Surrogate-model predictions

Calculations on silver in place of one silicon atom next to antimony in place of one silicon atom in diamond cubic Si with surrogate HSE06 (remark: shallow levels aren't counted) yield a 0/-1 thermodynamic level (from VBM) of 0.79 eV.
With surrogate HSE06, we obtain for one Zn atom in place of a host Mg atom and one I atom in place of a host O atom on neighbouring sites in rock-salt MgO (remark: shallow levels aren't counted) a transition level for +3/+2 relative to the VBM of 0.26 eV.
Calculations on B at a Be site paired with Sr in place of one Be atom in wurtzite BeO with surrogate HSE06 (remark: shallow levels aren't counted) yield a thermodynamic charge transition level (-4/-5) from the valence band of 9.54 eV.
With ML-HSE06, we obtain for a complex of titanium in place of one zinc atom and a Li_i interstitial in zincite (ZnO) (remark: shallow levels aren't counted) an energy of the +3/+2 transition above the valence band top of 1.86 eV.